# Machine-learning estimates for real and hypothetical materials

crystal  symmetry  case  functional  phononic part of the thermal conductivity [W m-1 K-1]
Ag2BeSiSe4  I-4  at 300 K  ML-r2SCAN+rVV10  0.8
LiHSeO3  #19  temp. 300 K  ML-r²SCAN  1.4
CaBaTeS  #186  temp. 300 K  ML-r2SCAN+rVV10  2.9
GeSi8C9  I-4m2  at 300 K  ML-r²SCAN  192
Mn2GdO4  #57  temp. 300 K  ML-r2SCAN+U  4
SnIn2GeSb4  #82  temp. 300 K  ML-r²SCAN  5
MgSiO3  #14  temp. 300 K  ML-r2SCAN+U  9
W3Sr2O8  #2  temp. 300 K  ML-r2SCAN+U  7
YLu2N3  #164  temp. 300 K  ML-r²SCAN  14
CuRuSbO6  #102  temp. 300 K  ML-r2SCAN+U  14
MoScMgO4  #74  temp. 300 K  ML-r2SCAN+U  32
LaVO3  Pnma  at 300 K  ML-r2SCAN+U  6
InNaTe2  #122  temp. 300 K  ML-r2SCAN+rVV10  0.7
FeCrSc2O6  #2  temp. 300 K  ML-r²SCAN  8
MnBaO2I  #63  temp. 300 K  ML-r2SCAN+U  4
ZrSrTeO6  #163  temp. 300 K  ML-r²SCAN  5
SnTeS4  P21/c  at 300 K  ML-r²SCAN  2.3
Zn4Ca3SrP8O28  #2  temp. 300 K  ML-r²SCAN  1.7
MoBa2GeO6  #5  temp. 300 K  ML-r2SCAN+U  4
VGaInF6  #149  temp. 300 K  ML-r2SCAN+U  1.1
MgSr2H6  #164  temp. 300 K  ML-r²SCAN  6
Mn2BaSbP  #8  temp. 300 K  ML-r²SCAN  2.8
Ga2MnTeS3  #1  temp. 300 K  ML-r²SCAN  7
Ga4Ca3Sb2P4  #121  temp. 300 K  ML-r2SCAN+rVV10  3.0
BeHgS2  #33  temp. 300 K  ML-r²SCAN  1.7
Sr6YFeB6O18  #148  temp. 300 K  ML-r²SCAN  1.9
BaMn2O4  P21/m  at 300 K  ML-r2SCAN+U  6
Cd3Mg2Te5  #119  temp. 300 K  ML-r2SCAN+rVV10  4
FrTiF4  P4/nmm  at 300 K  ML-r2SCAN+U  1.4
SnYF7  #14  temp. 300 K  ML-r²SCAN  2.4
AlAuSiO4  #161  temp. 300 K  ML-r²SCAN  2.9
Tm2O2(CN2)  P-3m1  at 300 K  ML-r²SCAN  9